Surrogate-model predictions

Formula & Symmetry & Case & Functional & Binding energy when E_F lies at the conduction band's bottom [eV] \\
\hline
monoclinic HfO2 & P21/c & interstitial Li as a nearest neighbour of the Ta_Hf substitutional defect & ML-HSE06 & 0.14 \\